Machine-learning estimates, not calculations

| formula | case | method | remark | result |
|---|---|---|---|---|
| 4H-SiC | In_Si-C_i complex | ML-estimated HSE06 | shallow levels aren't counted | ε(+1/0) above the valence band maximum 1.53 eV |
| monoclinic HfO2 | nearest-neighbour pair of a single As atom replacing O and the N_i defect | surrogate HSE06 | shallow levels aren't counted | transition level above valence band (+6/+4) 0.96 eV |